Values estimated by a neural network (not first-principles results):

Crystal & Space group & System & Method & Remark & Result \\
\hline
Au2ZnSn & Pmmn & - & ML-DFT (r2SCAN) & - & bulk modulus 96 GPa \\
(10$\bar{1}$0)-oriented MgScGe$_2$N$_4$ surface & P$\bar{3}$m1, no. 164 & - & ML-RPBE & - & adsorption energy of O by RPBE 0.40 eV \\
P63/mmc Sr(10-11) on Pnma SrHfO3(001) & - & - & ML-r2SCAN+rVV10 & this method failed a lab check & work of separation 1.18 J/m² \\
TiVCr$_8$Si$_5$Ni$_{20}$Ge$_5$ & P4/nmm, no. 129 & - & ML-DFT (r2SCAN) & - & predicted band gap 0.00 eV \\
GdFeO3-type SrRuO$_3$(010) deposited on orthorhombic ZnSb(100) & - & - & ML-r2SCAN+rVV10 with HSE06 band edges & this method failed a lab check & electron barrier 0.51 eV \\
La$_2$Pt$_4$ZnGa$_3$ & P$\bar{4}$m2, no. 115 & - & ML-DFT (r2SCAN) & - & formation energy -1.02 eV/atom \\
Rb$_2$ScF$_5$ & P4/mmm, no. 123 & - & ML-DFT (r2SCAN) & - & predicted band gap 6.90 eV \\
Ca$_{12}$IrOs$_7$O$_{32}$ & C2/m, no. 12 & - & ML-hybrid DFT (HSE06) & - & predicted band gap 1.07 eV \\
V4FeBiMo2O16 & Pnma & at 300 K & ML-r2SCAN+U & - & isotopically pure lattice thermal conductivity 2.36 W/(m K) \\
S$_3$Ir$_4$Ge$_4$ & Immm, no. 71 & - & ML-DFT (r2SCAN) & - & plasma frequency 2.44 eV \\
trigonal PtSe$_2$(0001)/cubic antiperovskite Ca$_3$PN(110) junction, fit 2 & - & - & ML-r2SCAN+rVV10 & this method failed a lab check & work of separation 0.75 J/m² \\
ZrSiS/1L-BiOI junction & - & - & ML-r2SCAN+rVV10 with HSE06 band edges & this method failed a lab check & electron barrier 0.03 eV \\
GaAlO$_3$ & R32, no. 155 & F$_{\mathrm{O}}$ defect & ML-r2SCAN with HSE06 band edges & further charges may be stable & transition level above valence band (0/-1) 5.82 eV \\
Nd$_3$Ni$_2$B$_2$Bi$_3$ & I4/mmm, no. 139 & - & ML-DFT (r2SCAN) & - & mean linear thermal expansion at 300 K 13.0 ppm/K \\
AgGeF3 & Pbca & - & ML-DFT (r2SCAN) & - & predicted band gap 3.39 eV \\
(001)-oriented CaAlIrO$_6$ surface & P4mm, no. 99 & - & ML-DFT (r2SCAN) & - & work function 5.67 eV \\
(010)-oriented Zn$_3$SbTe$_2$ surface & Cc, no. 9 & - & ML-DFT (r2SCAN) & - & surface energy 0.30 J/m2 \\
In$_{0.8125}$Al$_{0.1875}$As/AlAs$_{0.0625}$Sb$_{0.9375}$ on a (001) GaSb substrate & - & - & ML-HSE06 + SOC & this method failed a lab check & hole barrier from the first layer into the second -0.21 eV \\
(100)-oriented Nd$_6$Cu$_2$GeSbS$_{14}$ surface & Aea2, no. 41 & - & ML-DFT (r2SCAN) & - & surface energy 0.65 J/m2 \\
amorphous Zr$_{0.58}$Hf$_{0.31}$Sc$_{0.11}$O$_{1.945}$ & - & - & ML-r2SCAN+rVV10 & a learned potential made the glass & Young's modulus 142 GPa \\
amorphous N$_{43}$Ta$_{57}$ (density 3.190 g/cm³) & - & - & ML-r2SCAN+rVV10 & a learned potential made the glass & Young's modulus 432 GPa \\
R-3m RbTbS2(10-14) on I4mm Pb2ZrTiO6(100) [perovskite (110)] & - & - & ML-r2SCAN+rVV10 with HSE06 band edges & 4f levels left out & valence offset (film less substrate) 0.79 eV \\
δ1-LiZnPO$_4$ & - & O$_{\mathrm{i}}$ defect & ML-hybrid DFT (HSE06) & further charges may be stable & transition level above valence band (+1/0) 1.12 eV \\
GaSbSe$_4$ & I222, no. 23 & - & ML-hybrid DFT (HSE06) & - & predicted band gap 1.79 eV \\